CaLaMgTaO6 in #14; ML-r²SCAN; modulus of elasticity in shear: 86 GPa
Mg3IrCu2 in P4/m; ML-r²SCAN; modulus of elasticity in shear: 44.7 GPa
Zn4Cu8SnGe3Te16 in #36; ML-r²SCAN and r²SCAN+rVV10; high-frequency relative permittivity: 13.9
La2Ir3Co in P4332; ML-r²SCAN, quasi-harmonic to first order; r2SCAN-calculated average linear thermal expansivity at T = 300 K: 9.4 ppm/°C